Ti$_{3}$Mn$_{3}$N (space group Fd$\bar{3}$m, #227), (111) slab / ML-r²SCAN / surface energy per unit area: 2.16 J m⁻²
FrCuAu2S2 (space group C2/m), (201) surface / ML-r2SCAN+rVV10 / surface energy per unit area: 0.40 J m⁻²
Ag$_{4}$Ta$_{7}$(PCl$_{6}$)Cl$_{42}$ (space group P1, #1), (101) slab / ML-r2SCAN+D4 / surface energy per unit area: 0.09 J m⁻²
Cr2MnC (space group Pnma), (121) surface plane / ML-GGA-PBEsol / surface energy per unit area: 3.33 J m⁻²